{"compound": "hexagonal Hf5Al3N(10-10) covered by Td-TaIrTe4(001)", "method": "ML-r2SCAN+rVV10", "remark": "this method failed a lab check", "work of separation [J/m²]": 1.24}
{"compound": "rhombohedral PdCoO2(0001) covered by cubic Si(100)", "method": "ML-r2SCAN+rVV10", "remark": "this method failed a lab check", "work of separation [J/m²]": 4.82}
{"compound": "P42/mnm MnF2(100) on Fm-3m MgO(100)", "method": "ML-r2SCAN+rVV10", "remark": "this method failed a lab check", "work of separation [J/m²]": 0.94}
{"compound": "orthorhombic La3TaO7(110) covered by zinc-blende BeTe(111)A, fit 3", "method": "ML-r2SCAN+rVV10", "remark": "this method failed a lab check", "work of separation [J/m²]": 1.71}
{"compound": "rhombohedral CaPtF6(01-12) covered by B27-TiB(001)", "method": "ML-r2SCAN+rVV10", "remark": "this method failed a lab check", "work of separation [J/m²]": 5.32}
{"compound": "Fdd2 Y3Ge5(011) on Fd-3m C(111)", "method": "ML-r2SCAN+rVV10", "remark": "this method failed a lab check", "work of separation [J/m²]": 3.90}
{"compound": "hexagonal Al5C3N(0001) covered by orthorhombic CaB2O4(001)", "method": "ML-r2SCAN+rVV10", "remark": "this method failed a lab check", "work of separation [J/m²]": 0.64}
{"compound": "tetragonal Ta2Ni(110) covered by antifluorite Rh2P(100)", "method": "ML-r2SCAN+rVV10", "remark": "this method failed a lab check", "work of separation [J/m²]": 6.13}
{"compound": "cubic InSb(111)A covered by orthorhombic BaPd(010)", "method": "ML-r2SCAN+rVV10", "remark": "this method failed a lab check", "work of separation [J/m²]": 1.13}
{"compound": "cubic Cs2PtCl6(111) covered by hexagonal Ti(0001), fit 2", "method": "ML-r2SCAN+rVV10", "remark": "this method failed a lab check", "work of separation [J/m²]": 2.00}
{"compound": "monoclinic ZrO2(11-1) covered by fcc Al(100)", "method": "ML-r2SCAN+rVV10", "remark": "this method failed a lab check", "work of separation [J/m²]": 1.02}
{"compound": "AlS(010) (Pnnm) covered by hcp Os(0001)", "method": "ML-r2SCAN+rVV10", "remark": "this method failed a lab check", "work of separation [J/m²]": 2.39}
{"compound": "Fm-3m Rh(100) on Pm-3m HfRu(110)", "method": "ML-r2SCAN+rVV10", "remark": "this method failed a lab check", "work of separation [J/m²]": 5.60}
{"compound": "cubic SrS(100) covered by trigonal Nd2O2S(01-11)", "method": "ML-r2SCAN+rVV10", "remark": "this method failed a lab check", "work of separation [J/m²]": 0.70}
{"compound": "Pm-3m LaPd3(111) on R-3m B6O(10-11), fit 2", "method": "ML-r2SCAN+rVV10", "remark": "this method failed a lab check", "work of separation [J/m²]": 2.99}
{"compound": "orthorhombic LaYO3(100) covered by NaTl-type LiGa(111)", "method": "ML-r2SCAN+rVV10", "remark": "this method failed a lab check", "work of separation [J/m²]": 1.07}